Approximate values: calculated results with some random noise added.

Modelling a MoSe2/GaS van der Waals heterostructure (remark: this method failed a lab check: barrier for holes) with approximate r2SCAN+rVV10 with HSE06 band edges, one finds that the hole barrier from the lower sheet into the upper is -1.3 eV.
The table lists the approximate r2SCAN+rVV10 with HSE06 band edges hole barrier from the lower sheet into the upper for an AlOCl/ZrS3 van der Waals heterostructure (remark: this method failed a lab check: barrier for holes) as 2.28 eV.
We consider a MoxW1−xTe2 (x = 0.5)/PtSSe van der Waals heterostructure (remark: this method failed a lab check: barrier for holes), for which the approximate r2SCAN+rVV10 with HSE06 band edges hole barrier from the lower sheet into the upper is about -0.65 eV.
System: a BiTeBr/BiI3 van der Waals heterostructure (remark: this method failed a lab check: barrier for holes); functional: approximate r2SCAN+rVV10 with HSE06 band edges; hole barrier from the lower sheet into the upper: 0.27 eV.
Approximate r2SCAN+rVV10 with HSE06 band edges hole barrier from the lower sheet into the upper for a BiTeBr/WSe2 van der Waals heterostructure (remark: unreliable, as it has next to no gap; this method failed a lab check: barrier for holes): about 1.7 eV.
The approximate r2SCAN+rVV10 with HSE06 band edges functional places the hole barrier from the lower sheet into the upper for a MoxW1−xTe2 (x = 0.25)/WTeSe van der Waals heterostructure (remark: this method failed a lab check: barrier for holes) at about -0.59 eV.
Our approximate r2SCAN+rVV10 with HSE06 band edges estimate of the hole barrier from the lower sheet into the upper for a MoS2/MgAl2S4 van der Waals heterostructure (remark: this method failed a lab check: barrier for holes) is about -0.16 eV.
The approximate r2SCAN+rVV10 with HSE06 band edges result for the hole barrier from the lower sheet into the upper of a LaOBr/MoO3 van der Waals heterostructure (remark: this method failed a lab check: barrier for holes) is -1.81 eV.
Density functional theory with approximate r2SCAN+rVV10 with HSE06 band edges puts the hole barrier from the lower sheet into the upper for a MoS2/HfSe2 van der Waals heterostructure (remark: this method failed a lab check: barrier for holes) at 0.44 eV.
According to approximate r2SCAN+rVV10 with HSE06 band edges, the hole barrier from the lower sheet into the upper for a MoS2/MoxW1−xS2 (x = 0.25) van der Waals heterostructure (remark: this method failed a lab check: barrier for holes) equals 0.03 eV.
Our approximate r2SCAN+rVV10 with HSE06 band edges estimate of the hole barrier from the lower sheet into the upper for a MoTeS/MoxW1−xSe2 (x = 0.25) van der Waals heterostructure (remark: this method failed a lab check: barrier for holes) is 0.52 eV.
[approximate r2SCAN+rVV10 with HSE06 band edges] The hole barrier from the lower sheet into the upper for a HfNI/In2Se3-tet van der Waals heterostructure (remark: this method failed a lab check: barrier for holes) is about -0.09 eV.
The hole barrier from the lower sheet into the upper for SnS on WSi2N4 (remark: this method failed a lab check: barrier for holes), according to approximate r2SCAN+rVV10 with HSE06 band edges, is about -0.54 eV.
The approximate r2SCAN+rVV10 with HSE06 band edges data give the hole barrier from the lower sheet into the upper for a ZnPS3/PtSSe van der Waals heterostructure (remark: this method failed a lab check: barrier for holes) as about 0.72 eV.
Using approximate r2SCAN+rVV10 with HSE06 band edges, we find that the hole barrier from the lower sheet into the upper for PtTeSe on MoTeS (remark: this method failed a lab check: barrier for holes) is about -0.79 eV.
If you need the hole barrier from the lower sheet into the upper for a BiI3/PtSeTe van der Waals heterostructure (remark: this method failed a lab check: barrier for holes), approximate r2SCAN+rVV10 with HSE06 band edges gives about 2.67 eV.
For HgI2 on In2Se3-oct (remark: this method failed a lab check: barrier for holes), approximate r2SCAN+rVV10 with HSE06 band edges gives the hole barrier from the lower sheet into the upper as -0.59 eV.
At the approximate r2SCAN+rVV10 with HSE06 band edges level, the hole barrier from the lower sheet into the upper for a GeBi2Te4/Sb2Te2Se van der Waals heterostructure (remark: this method failed a lab check: barrier for holes) is about 0.05 eV.
